Machine-learning estimates, not calculations

formula, space group, system, functional, remark, transition level ε(-2/-4) measured from the VBM [eV]
monoclinic HfO2, "P21/c, no. 14", As_Hf–F_O pair, ML-estimated hybrid DFT (HSE06), shallow levels aren't counted, 5.41